These calculated values have been blurred a little, so none is exact

approximate HSE06 gives N substituting for O in InGaZnO4 in P2/m (an ordered alloy) a CBM-referenced depth of ε(0/-1) of 0.25 eV.
approximate HSE06 predicts that a complex of hafnium at an aluminum site and a vacancy on the lanthanum site in rhombohedral LaAlO3 (remark: the host may rearrange around Hf_Al–v_La(0)) has a distance of the 0/-1 level below the conduction band of 4.44 eV.
approximate HSE06 predicts that Mg replacing a Si atom next to substitutional Si on the N sublattice in β-Si3N4 has a CBM-referenced depth of ε(-1/-2) of 1.26 eV.